Learned estimates of DFT results:

We ran ML-r²SCAN with HSE06 band edges on the N<sub>Te</sub> defect in Sc<sub>2</sub>Te<sub>3</sub> (C2/m) (in the growth that favours it most) (remark: further charges may be stable) and found that its defect formation energy at mid-gap is 1.25 eV.